# Estimates from a network trained on simulations for known or invented materials

Within ML-r2SCAN and r2SCAN+rVV10, Pb2CsBr5 (I4/mcm, No. 140) is found to have an electronic dipole polarizability of 34.0 Å³ per formula unit.